Throughout this document, values are a machine-learned model's estimates of what the named functional would produce, not calculations or measurements. Some random noise has been added.

The short answer is that the ML-DFT-HSE06 cumulative binding energy for the In2V complex in α-Ge (remark: all defects neutral) is 1.8 eV.
The ML-DFT-r2SCAN functional places the best-site segregation energy (interface minus semiconductor interior) for the sodium interstitial at the boundary between Si(111) and a film of TiC (remark: an idealized interface) at -1.4 eV.
ML-r2SCAN+rVV10 | Tl(0001) on Fe2P-structured Pd2Si(0001) with a sheet density of 8.3e14 boron atoms per cm² where the two meet (remark: this method has passed no lab check, and failed one on pairs that react) | relaxed work of separation (impurity left on the energetically preferred surface) | 1.4 J/m2
For interstitial sodium at the interface that Si(100) forms with NiSb (remark: an idealized interface), the interfacial segregation energy expected from ML-DFT-r2SCAN is about -1.8 eV.
Within ML-DFT-HSE06, the association energy for neutral defects (energy released on pairing) for a vacancy of Si next to Pd on Si's site in zinc-blende SiGe (F-43m, an ordered alloy) comes to 2.0 eV.
